Surrogate-model predictions

Fm-3m HoTe(100) on Pnma IrSi(101) | ML-estimated r²SCAN+rVV10 | work of separation per unit area 1.91 J/m^2
tetragonal Hf₂Si (001) deposited on cubic LaP (100) | ML-estimated r²SCAN+rVV10 (remark: this method failed a lab check: work of separation) | work of separation per unit area 2.51 J/m^2
D022 NbGa₃ (001) deposited on trigonal AgScSe₂ (101̄2) | ML-estimated r²SCAN+rVV10 (remark: this method failed a lab check: work of separation) | work of separation per unit area 1.53 J/m^2
F-43m BAs(111)B on Pnnm OsSb2(010) | ML-estimated r²SCAN+rVV10 | work of separation per unit area 1.91 J/m^2
Fd-3m Lu2Ti2O7(110) on Pca21 ZrO2(110) | ML-estimated r²SCAN+rVV10 | work of separation per unit area 2.14 J/m^2
NaCl-type LaBi (100) deposited on hexagonal Re (0001) | ML-estimated r²SCAN+rVV10 | work of separation per unit area 2.26 J/m^2
cubic HfN (100) deposited on h-YInO₃ (101̄0) | ML-estimated r²SCAN+rVV10 (remark: this method failed a lab check: work of separation) | work of separation per unit area 2.88 J/m^2
hcp Os (101̄0) deposited on orthorhombic Ca₂SnO₄ (010) | ML-estimated r²SCAN+rVV10 (remark: this method failed a lab check: work of separation) | work of separation per unit area 2.17 J/m^2
Pm-3m SrHg(100) on Fm-3m CaSe(100) | ML-estimated r²SCAN+rVV10 (remark: this method failed a lab check: work of separation) | work of separation per unit area 0.53 J/m^2
cubic TmAu (110) deposited on hexagonal AlB₂ (101̄2) | ML-estimated r²SCAN+rVV10 | work of separation per unit area 2.71 J/m^2
trigonal Sc₂C (0001) deposited on cubic CrN (100) | ML-estimated r²SCAN+rVV10 (remark: this method failed a lab check: work of separation) | work of separation per unit area 2.89 J/m^2
trigonal Sb₂Te (0001) deposited on cubic SnTe (100) | ML-estimated r²SCAN+rVV10 (remark: this method failed a lab check: work of separation) | work of separation per unit area 0.37 J/m^2